# Values estimated by a neural network for possibly hypothetical materials

ML-DFT-r2SCAN run on Ga1 In1 Ni1 Ru1 (space group Pmmm, #47) finished: G = 79 GPa
ML-DFT-r2SCAN run on Co2 Cr4 Mo1 Rh9 (space group C2/c, #15) finished: G = 115 GPa
ML-DFT-r2SCAN run on Ge1 La1 Mn2 N1 (space group Cmcm, #63) finished: G = 65 GPa
ML-DFT-r2SCAN run on NaCaBi5C2Br10 (space group F-43m) finished: G = 7.9 GPa